ML estimates for known or invented materials (not simulated directly):

We ran ML-r²SCAN on the neutral Sc vacancy in In₂Sc₃Zn (P4/mmm, tetragonal) (Sc-rich) and found that its energy of formation is 1.53 eV.

We ran ML-r2SCAN+rVV10 on the neutral S vacancy in AgInS₄Zn₂ (I4̄2m, tetragonal) (S-rich) and found that its energy of formation is 2.55 eV.

We ran ML-r²SCAN on the neutral O vacancy in C₁₅H₁₇N₃OS (P1̄, triclinic) (O-rich) and found that its energy of formation is 2.80 eV.

We ran ML-r²SCAN on a neutral Mn vacancy in Mn5Ir (P-62m) (Mn-rich) and found that its energy of formation is 1.50 eV.

We ran ML-r²SCAN on the neutral N vacancy in CHf₄N₃ (R3̄m, rhombohedral) (N-rich) and found that its energy of formation is 3.40 eV.

When the neutral Lu vacancy in Cu₄Lu₂O₅ (P2₁/m, monoclinic) (Lu-rich) is calculated with ML-r²SCAN, the energy of formation is 9.43 eV.

When the neutral Ho vacancy in GeHoPt (Pnma, orthorhombic) (Ho-rich) is calculated with ML-r²SCAN, the energy of formation is 3.94 eV.

We ran ML-r²SCAN on the neutral Ca vacancy in Bi₃Ca₂CuO₂ (P6₃/mmc, hexagonal) (Ca-rich) and found that its energy of formation is 4.53 eV.

When a neutral Ca vacancy in Ti3CaAl2O (Fd-3m) (Ca-rich) is calculated with ML-r²SCAN, the energy of formation is 1.77 eV.

When the neutral Al vacancy in Al₁₁Sr₃ (Immm, orthorhombic) (Al-rich) is calculated with ML-r²SCAN, the energy of formation is 0.70 eV.

We ran ML-r²SCAN on the neutral Rh vacancy in CaPt₂Rh (P6₃/mmc, hexagonal) (Rh-rich) and found that its energy of formation is 0.68 eV.

We ran ML-r2SCAN+rVV10 on a neutral Zn vacancy in Cd3ZnSe4 (P-43m) (Zn-rich) and found that its energy of formation is 3.87 eV.

When the neutral Ca vacancy in CaNi₄Zn (P6̄m2, hexagonal) (Ca-rich) is calculated with ML-r²SCAN, the energy of formation is 3.49 eV.

We ran ML-r²SCAN on the neutral O vacancy in BeNd₃O₁₂Se₂V₂ (P1, triclinic) (O-rich) and found that its energy of formation is 3.27 eV.

We ran ML-r²SCAN on the neutral Ti vacancy in Ba₅O₁₅ScTi₄ (Cm, monoclinic) (Ti-rich) and found that its energy of formation is 12.32 eV.

When the neutral Pd vacancy in Ca₂Ge₃PdZn₄ (P4̄m2, tetragonal) (Pd-rich) is calculated with ML-r²SCAN, the energy of formation is 1.37 eV.

We ran ML-r²SCAN on the neutral S vacancy in As₂Ca₄S₁₀SeSr₁₀ (P1, triclinic) (S-rich) and found that its energy of formation is 5.41 eV.

When the neutral Cu vacancy in Cu₃Nb₂S₈Ta₂ (Cm, monoclinic) (Cu-rich) is calculated with ML-r²SCAN, the energy of formation is 0.29 eV.

When the neutral C vacancy in C₈H₁₂N₁₂ (P2₁/c, monoclinic) (C-rich) is calculated with ML-r²SCAN, the energy of formation is 0.48 eV.

We ran ML-r²SCAN on the neutral O vacancy in C₅H₆CdCl₃N₃O₂ (C2/c, monoclinic) (O-rich) and found that its energy of formation is 3.12 eV.

We ran ML-r²SCAN on the neutral Se vacancy in LiPSe₂ (Cc, monoclinic) (Se-rich) and found that its energy of formation is 0.99 eV.

We ran ML-r2SCAN+rVV10 on a neutral Ti vacancy in LaTiIn5Tc2Mo (Fm-3m) (Ti-rich) and found that its energy of formation is 1.46 eV.

When the neutral N vacancy in N₁₆Sc₃Ti₁₃ (Pm3̄m, cubic) (N-rich) is calculated with ML-r²SCAN, the energy of formation is 2.51 eV.

When the neutral Sr vacancy in SrO (strontium monoxide) (Fm3̄m, cubic) (Sr-rich) is calculated with ML-r²SCAN, the energy of formation is 8.42 eV.